Estimates for ideal, clean interfaces

1. B-ended TaB2(0001) with an Ag(001) overlayer: ML-estimated r²SCAN+rVV10 (remark: this method has passed no lab check, and failed one on pairs that react) ideal work of separation (W_sep) 2.2 J m⁻²
2. Fm-3m HoS(100) on P42/mnm IrO2(110): ML-estimated r²SCAN+rVV10 separation work 3.2 J m⁻²
3. Cmcm HfTe5(010) on P63/mmc Ru(0001): ML-estimated r²SCAN+rVV10 separation work 1.4 J m⁻²
4. Ti-ended Ti2SnC(0001) with an In(101) overlayer: ML-estimated r²SCAN+rVV10 (remark: this method has passed no lab check, and failed one on pairs that react) ideal work of separation (W_sep) 3.1 J m⁻²
5. orthorhombic Ti6Ge5(011) deposited on cubic Pt(111): ML-estimated r²SCAN+rVV10 separation work 4.9 J m⁻²
6. Ba(110) on C-ended W2C(110) (ζ-Fe2N structure): ML-estimated r²SCAN+rVV10 (remark: this method has passed no lab check, and failed one on pairs that react) ideal work of separation (W_sep) 2.2 J m⁻²
7. P42/mnm IrO2(100) on P63mc ZnO(0001)B: ML-estimated r²SCAN+rVV10 (remark: this method failed a lab check: work of separation) separation work 2.4 J m⁻²